About these data: all values are estimated by a machine-learned model of the named method and are neither calculated nor measured. Some random noise has been added.

With exchange and correlation described by ML-predicted DFT (r2SCAN), the relaxed separation energy per unit area for the Ni(111)/ZnTiO3(0001) stack with oxygen at a coverage of 0.54 ML between the layers (remark: not checked against measurements) is 0.4 J m-2.
Note on Nb(110) deposited over 10.1 atoms/nm² of phosphorus on Zr-terminated CaZrO3(010) (remark: not checked against measurements): work of separation (relaxed separated slabs minus the joined interface, per unit area, with the impurity on its preferred side) with ML-predicted DFT (r2SCAN) is 0.16 J m-2.
Method: ML-predicted r2SCAN+rVV10; property: relaxed work of adhesion; structure: Ni(001) on MgO(001) with 5.1 atoms/nm² of titanium where the two meet (remark: this method failed a lab check: a work of adhesion's change between two substrates); value: 1.36 J m-2.
What does ML-predicted DFT (r2SCAN) give for the impurity-modified work of separation of Sr(111) on N-terminated Ta2N(-12-11) with 1/4 ML of carbon where the two meet (remark: not checked against measurements)? about 1.8 J m-2.
In the case of the TiN(001)/Zr-terminated SrZrO3(010) junction incorporating an amount of sulfur equivalent to 0.56 ML (remark: not checked against measurements), the work of separation after relaxation from ML-predicted DFT (r2SCAN) is 0.29 J m-2.
